Neural-network predictions for materials that may not exist (not first-principles results)

At the ML-r²SCAN with HSE06 band edges level, W_N in C12H7BrN2O2S in P-1 (remark: further charges may be stable) shows a (+/0) donor level above the valence band of 1.36 eV.
At the ML-r2SCAN level, Li9Co4Ge6Ir8 in R-3m shows a shear modulus of elasticity of 73 GPa.
At the ML-r2SCAN level, a (0001)-oriented Hf8AlGeN8 surface in P-6m2 shows a vacuum work function of 4.92 eV.
According to ML-r2SCAN, nickel in iridium at 650 K has a ΔG_seg (bulk → GB) of -0.22 eV.
According to ML-r2SCAN, a (001)-oriented C13H19NO4 surface in P-42m (from the bulk band edges) has an ionization potential of 5.08 eV.
According to ML-r2SCAN, BaCd on amorphous ZrO2 (remark: a learned potential made the glass; this method failed a lab check) has an effective work function of 3.54 eV.
According to ML-r²SCAN+U, TeW2Se3S2O24 in Pm has an E_form of -1.31 eV per atom.
According to ML-r²SCAN+rVV10, amorphous As35S32Se33 (remark: a learned potential made the glass) has a density of 3.71 g/cm^3.
At the ML-r²SCAN+rVV10 level, Cs2MgIn6Po17 in P2_1/c shows a shear modulus of elasticity of 10.1 GPa.
According to ML-r2SCAN, Sr4Be2GeSi3O14 in Cm has a high-frequency relative permittivity of 2.84.
According to ML-r2SCAN, WGaNi3 in Cm has an ωp of 3.26 eV.
At the ML-r2SCAN level, yttrium oxide fluoride in P4/nmm shows an isotope-pure κph at T = 300 K, averaged over directions (BTE, r2SCAN) of 5.7 W/(m·K).